Output of a DFT surrogate for known or invented materials (not simulated directly):

| Formula | Symmetry | Case | Functional | Remark | Result |
|---|---|---|---|---|---|
| orthorhombic KCo3MoF15 | Pmna | one potassium and one molybdenum atom with their lattice sites swapped, charge: 0 | ML-r2SCAN+U | - | energy to exchange two nearby atoms 4.51 eV |
| trigonal Hf4SiAs3 | P-3m1 | - | ML-r2SCAN | - | energy of formation -1.04 eV per atom |
| monoclinic Se10H11BrClNO3 | P2_1 | - | ML-r2SCAN+rVV10 | - | hole mass 4.8 m_e |
| monoclinic C6H8N4S(10-2) surface | P2_1/c | - | ML-r2SCAN+rVV10 | - | ionization potential 5.47 eV |
| orthorhombic RbNiF4(010) surface | Cmcm | - | ML-r2SCAN+U | - | ionization potential 6.13 eV |
| tetragonal CuAu5Bi4 | I4 | - | ML-r2SCAN | - | predicted band gap 0.00 eV |
| orthorhombic HoRuSi2(111) surface | Cmcm | - | ML-r2SCAN | - | work function 4.20 eV |
| crystalline NbZrC2/a-ZrO2 stack, with 2 interfacial O atoms per nm² | - | - | ML-r2SCAN | a learned potential made the glass | unrelaxed work of separation 4.00 J/m² |